Learned estimates of DFT results for real and hypothetical materials (not first-principles results).

ML-r²SCAN+rVV10 run on PaCe2In3S6 (P-1, no. 2) finished: estimated bandgap = 0.00 eV